Approximate values: calculated results with some random noise added.

The value we adopt for the approximate r²SCAN+rVV10 with HSE06 band edges electron barrier from the lower sheet into the upper of the 2D heterostructure BiBrTe/MgAl2Se4 is -1.3 eV.
Going by approximate r²SCAN+rVV10 with HSE06 band edges, the electron barrier from the lower sheet into the upper for the 2D heterostructure WS2/MoSi2N4 should be about -0.20 eV.
Property: electron barrier from the lower sheet into the upper; system: GaSe on TeO2; approximate r²SCAN+rVV10 with HSE06 band edges value: 0.17 eV.
The short answer is that the approximate r²SCAN+rVV10 with HSE06 band edges electron barrier from the lower sheet into the upper for the 2D heterostructure MoSeS/ZrS2 is 1.2 eV.
The approximate r²SCAN+rVV10 with HSE06 band edges result for the electron barrier from the lower sheet into the upper of the 2D heterostructure CdBr2/HfS2 is about 1.35 eV.
The approximate r²SCAN+rVV10 with HSE06 band edges prediction for the electron barrier from the lower sheet into the upper of SnSe on MoSeS is about 0.83 eV.
Question: For the 2D heterostructure MoSi2N4/MgAl2Se4, what is the electron barrier from the lower sheet into the upper in approximate r²SCAN+rVV10 with HSE06 band edges? Answer: -0.45 eV.
Modelling the 2D heterostructure ZrNBr/PtSSe with approximate r²SCAN+rVV10 with HSE06 band edges, one finds that the electron barrier from the lower sheet into the upper is about -0.28 eV.
The value we adopt for the approximate r²SCAN+rVV10 with HSE06 band edges electron barrier from the lower sheet into the upper of SbI3 on PbFI is -0.23 eV.
If approximate r²SCAN+rVV10 with HSE06 band edges is used for the 2D heterostructure PdS2/BiTeI, the resulting electron barrier from the lower sheet into the upper is 1.2 eV.
The approximate r²SCAN+rVV10 with HSE06 band edges value of the electron barrier from the lower sheet into the upper for CaFI on In2Se3-oct is about 3.7 eV.
Our approximate r²SCAN+rVV10 with HSE06 band edges estimate of the electron barrier from the lower sheet into the upper for the 2D heterostructure PtSSe/HfNI is -0.09 eV.
Within approximate r²SCAN+rVV10 with HSE06 band edges, the electron barrier from the lower sheet into the upper for the 2D heterostructure BiOCl/ZnPS3 comes to about -1.09 eV.
The short answer is that the approximate r²SCAN+rVV10 with HSE06 band edges electron barrier from the lower sheet into the upper for the 2D heterostructure MoxW1−xSe2 (x = 0.5)/CdI2 is -0.73 eV.
